# Estimates from a network trained on simulations for possibly hypothetical materials

We ran ML-r2SCAN on Ce6Mg23Sb (Fm-3m) and found that its B0 is 39.0 GPa.
When Fe3Co4Si (P4/mmm) is calculated with ML-r2SCAN, the B0 is 213 GPa.
We ran ML-r2SCAN on the thulium iron arsenide TmFe₄As₂ (Pnnm) and found that its B0 is 123 GPa.
We ran ML-r2SCAN on intermetallic TaAl₆Co₈Ni (Im3̄m) and found that its B0 is 190 GPa.